Machine-learning estimates, not calculations

sapphire (Al2O3), complex formed by an O vacancy defect and As substituting for O
functional: ML-predicted DFT-HSE06
remark: shallow levels aren't counted
(+/0) defect level above the top of the valence band: 4.3 eV

4H-CSi, complex formed by a C vacancy defect and Bi substituting for C
functional: surrogate DFT-HSE06
remark: shallow levels aren't counted
(3+/2+) defect level above the top of the valence band: 0.99 eV